Surrogate-model predictions

estimated HSE06 predicts that Mo in place of one Ti atom next to a Na_i interstitial in anatase TiO2 has a binding energy (Fermi level at mid-gap) of -0.14 eV.